# Estimates from a network trained on simulations (not calculations)

($\bar{1}$11) Bi$_2$Sr$_3$Sb$_2$O$_{11}$ surface (P1), from the bulk band edges by ML-DFT-HSE06 => ionization potential 5.99 eV
HgFeGa$_2$MnO$_7$ (Imma) by ML-r2SCAN+U => electronic permittivity 5.35
amorphous SiO2/HfO2 with an oxide layer of 75% Ce and 25% Sm by ML-DFT-r2SCAN (remark: a learned potential made the glass; this method failed a lab check; the HfO2 is largely crystalline) => threshold shift -0.476 V
PdS$_2$ monolayer/W(110) interface by ML-r2SCAN+rVV10 with HSE06 band edges (remark: this method failed a lab check) => electron barrier 1.11 eV
CdSrF$_4$ (I4$_1$/amd) by ML-DFT-r2SCAN => electronic permittivity 2.35
(11$\bar{2}$3) Sr$_3$K$_2$Cs$_4$O$_6$ surface (R3), from the bulk band edges by ML-DFT-r2SCAN => ionization potential 1.97 eV
Ga (Fm-3m), dilute Al solute by ML-DFT-r2SCAN => heat of solution from its element 0.20 eV
Cu$_5$Zr$_3$ (P1) by ML-DFT-r2SCAN => resistivity at 300 K 74 μΩ cm